Machine-learning estimates, not calculations

| crystal | space group | system | functional | result |
|---|---|---|---|---|
| monoclinic HfO2 | P21/c | Mn_Hf-Li_i pair | ML-HSE | pairing energy for Fermi level at the host's own trapped hole's level (positive = bound) -0.07 eV |
| AlN | - | Mn_Al-Mn_Al pair | ML-estimated HSE | pairing energy for Mn_Al× + Mn_Al× -> (Mn_Al–Mn_Al)× (positive = bound) 0.52 eV |
| α-Al2O3 | R-3c | La on Al's site next to W on Al's site | estimated HSE | pairing energy for La_Al× + W_Al••• -> (La_Al–W_Al)••• (positive = bound) 0.37 eV |
| 4H-SiC | P63mc | B_Si-Sc_C pair | ML-HSE | pairing energy for B_Si× + Sc_C•• -> (B_Si–Sc_C)•• (positive = bound) 2.63 eV |
| wurtzite GaN | P63mc | Na on Ga's site next to interstitial Li | ML-estimated HSE | pairing energy for Fermi level at the conduction band minimum (positive = bound) 1.39 eV |
| monoclinic ZrO2 | - | Cl_O-Li_i pair | ML-predicted HSE | pairing energy for Cl_O× + Li_i× -> (Cl_O–Li_i)× (positive = bound) 0.43 eV |
| cubic In2O3 | - | Ca_In-H_i pair | ML-HSE | pairing energy for Fermi level at the host's own trapped hole's level (positive = bound) 0.22 eV |
| monoclinic InGaZnO4 | P2/m | Re_In-Sb_In pair, an ordered alloy | surrogate HSE | pairing energy for Re_In× + Sb_In•• -> (Re_In–Sb_In)•• (positive = bound) 0.1 eV |
| zinc-blende InP | F-43m | K on In's site next to interstitial F | surrogate HSE | pairing energy for K_In× + F_i• -> (K_In–F_i)• (positive = bound) 0.96 eV |
| Si2N2O | Cmc21 | B on Si's site next to W on Si's site | estimated HSE | pairing energy for B_Si′ + W_Si× -> (B_Si–W_Si)′ (positive = bound) 0.32 eV |
| diamond cubic Si | Fd-3m | P on Si's site next to interstitial Mn | ML-HSE | pairing energy for Fermi level at the valence band maximum (positive = bound) -0.72 eV |
| molybdenite (MoS2) | P63/mmc | In_Mo-H_i pair | estimated HSE | pairing energy for neutral defects (positive = bound) 1.66 eV |